Machine-learning estimates for known or invented materials (not calculations)

Ni2In3(0001) (P-3m1)/LiBr(100) (Fm-3m), coincidence cell 2 was studied in ML-r2SCAN+rVV10 (remark: this method failed a lab check), where its ideal work of separation equals 0.33 J/m^2. Within ML-r2SCAN+rVV10, Hf3Si2(100) (P4/mbm)/La4O4Se3(110) (Amm2) (remark: this method failed a lab check) is found to have an ideal work of separation of 2.48 J/m^2. P63/mmc Zr(10-10) on Pm-3m KHgF3(100) was studied in ML-r2SCAN+rVV10 (remark: this method failed a lab check), where its ideal work of separation equals 5.62 J/m^2. Within ML-r2SCAN+rVV10, BaO(100) (Fm-3m)/Y2Ti2O7(100) (Fd-3m) (remark: this method failed a lab check) is found to have an ideal work of separation of 1.12 J/m^2. Within ML-r2SCAN+rVV10, Pmn21 WTe2(001) on Fm-3m PbS(100), fit 2 (remark: this method failed a lab check) is found to have an ideal work of separation of 0.35 J/m^2. Within ML-r2SCAN+rVV10, NiSi(111) (Pnma)/ThP(100) (Fm-3m), coincidence cell 2 (remark: this method failed a lab check) is found to have an ideal work of separation of 2.42 J/m^2. Pnma PtGe(011) on P-4m2 AlInP2(100) [zincblende (110)] was studied in ML-r2SCAN+rVV10 (remark: this method failed a lab check), where its ideal work of separation equals 1.37 J/m^2. La2O2S(0001) (P-3m1)/W(110) (Im-3m) was studied in ML-r2SCAN+rVV10 (remark: this method failed a lab check), where its ideal work of separation equals 1.93 J/m^2. Within ML-r2SCAN+rVV10, ScSb(100) (Fm-3m)/Au(110) (Fm-3m), coincidence cell 2 (remark: this method failed a lab check) is found to have an ideal work of separation of 1.72 J/m^2. Within ML-r2SCAN+rVV10, TiSi2(001) (Cmcm)/MnGa(101) (P4/mmm), coincidence cell 2 (remark: this method failed a lab check) is found to have an ideal work of separation of 2.59 J/m^2. Tm2O2S(0001) (P-3m1)/Th(111) (Fm-3m), coincidence cell 3 was studied in ML-r2SCAN+rVV10 (remark: this method failed a lab check), where its ideal work of separation equals 1.56 J/m^2. Within ML-r2SCAN+rVV10, LiI(100) (Fm-3m)/SiO2(10-10) (P3221), coincidence cell 3 (remark: this method failed a lab check) is found to have an ideal work of separation of 1.30 J/m^2.